# ML estimates

[ML-DD-RSH-CAM] GaLiRb2H6 (space group R-3m), Va_H center (remark: further charges may be stable): (+/0) thermodynamic transition level below the conduction band edge = 1.41 eV
[ML-r2SCAN with HSE06's shift] amorphous Se59Al41 oxide (remark: a learned potential made the glass; this method failed a lab check): refractive index at a wavelength of 633 nm = 1.744
[ML-r2SCAN] Sc2Mg2Mn2TaZr (space group P-4m2): ρ0λ product = 23.1 ×10⁻¹⁶ Ω m²
[ML-r2SCAN] NiFeZr6 (space group Amm2): imaginary part of the dielectric function at 633 nm = 24.3
[ML-r2SCAN+rVV10] Hg2GeBi4 (space group P2_1/m): elastic stiffness constant C44 = 10.1 GPa
[ML-r2SCAN+rVV10] film of In (101) on Pb-ended PbTiO3 (100) (remark: this method failed a lab check): work of adhesion (limited to the metal's work of cohesion) = 0.52 J/m^2
[ML-r2SCAN] HRh6Sb2 (space group I-42m): crystallographic density Dx = 11.2 g/cm3
[ML-r2SCAN shifted to the HSE06 gap] Zn2Fr3HF6 (space group I4/mmm): nc(589 nm) = 1.66